| crystal | space group | method | remark | result |
|---|---|---|---|---|
| monoclinic Ac₃PbInS₇ | P2₁ | ML-DFT (r2SCAN) | - | θD 221 K |
| tetragonal Ti₃IrRh₂ | P4/mmm | ML-DFT (r2SCAN) | - | A^U 0.33 |
| Li2PdIn | F-43m | ML-DFT (r2SCAN) | - | imaginary part of the relative permittivity at 633 nm 3.2 |
| Ti2VIr9RuPt3 | P-3 | ML-DFT (r2SCAN) | - | spectral reflectance R(λ) at 450 nm 67.3 % |
| fluorite-type NiSi₂(111) contact on perovskite NdGaO₃(110) | - | ML-r2SCAN+rVV10 with HSE06 band edges | this method failed a lab check; 4f levels left out | φBp 3.95 eV |
| monoclinic SrGe₂As₂ | P2 | ML-r2SCAN shifted to the HSE06 gap | - | coefficient of direct absorption for 589 nm light 19.6 per μm |
| orthorhombic Ni₃Au₁₃ | Amm2 | ML-DFT (r2SCAN) | - | ε2 at 0.75 eV excluding the intraband (Drude) term 53 |
| monoclinic P₂Pt₂Al₃ | C2/m | ML-DFT (r2SCAN) | - | θD 346 K |
| monoclinic MgCa₂O₃ | Cc | ML-DFT (r2SCAN) | - | maximum g33 over all directions 82 mV m/N |
| orthorhombic La₄Bi₃As | Cmmm | ML-r2SCAN+rVV10 | - | elastic modulus 82 GPa |
| Ta5Nb30Tc18N9 | P2/m | ML-DFT (r2SCAN) | - | ε2 at 1.5 eV excluding the intraband (Drude) term 34.6 |
| hexagonal Y₃AuAl₅ | P6̄2m | ML-DFT (r2SCAN) | - | cohesion energy calculated with SO coupling 4.43 eV per atom |